formula	space group	functional	remark	result
orthorhombic Ca4AlGe3 (calcium aluminum germanide)	Pmm2, #25	ML-r²SCAN	-	incompressibility 48.4 GPa
monoclinic SiNi6SnTe8	Pm, #6	ML-r²SCAN	-	intrinsic resistivity at 300 K 53 uOhm cm
trigonal Mn2I3Br	P3m1, #156	ML-r2SCAN+U+rVV10	-	effective mass of a hole (m*_h) 1.31 mₑ
β-AlInxGa1−xO3 (x = 0.25)–β-(AlxGa1−x)2O3 (x = 0.75) heterointerface on a (001) β-Al0.75In0.5Ga0.75O3 substrate	-	an ML model of a dielectric-dependent hybrid + SOC	this method failed a lab check	conduction band lineup (β-Al1.5Ga0.5O3 measured from β-AlIn0.25Ga0.75O3) 0.66 eV